Approximate values: calculated results with some random noise added.

Turning to diffusion of the Cu(Ag)-V(Ag) complex in fcc silver (Fm-3m), the approximate DFT (r2SCAN) vacancy–solute binding energy (positive values indicate attraction) amounts to about 0.07 eV.
The approximate hybrid DFT (HSE06) value of the 2D migration barrier in the (0 0 1) plane for diffusion of interstitial Mo in bulk 2H-tungsten disulfide (P63/mmc, singly positive, unpaired electrons: 5) (remark: r2SCAN's barrier changed by -0.10 eV from the smaller supercell to the larger, so it may not be converged in the cell's size) is about 0.40 eV.
With exchange and correlation described by approximate r2SCAN+rVV10 with HSE06 band edges, the band offset VBM(Mo0.25W0.75Se2) − VBM(WSeS) for a bilayer with WSeS on top of Mo0.25W0.75Se2 (remark: this method failed a lab check: barrier for holes) is 0.1 eV.
Using approximate hybrid DFT (HSE06), we find that the migration barrier for 3D diffusion for Ru migration by the interstitial mechanism in SrTiO3 (I4/mcm, tetragonal, charge +1, unpaired electrons: 1) (remark: The search reached its limit of time before it had tried every likely hop, so a lower path is likelier than usual; The lowest form's or the saddle's largest moves, in the smaller cell and then in HSE06, add up to over 0.8 Å, so HSE06's value is less sure) is 1.82 eV.
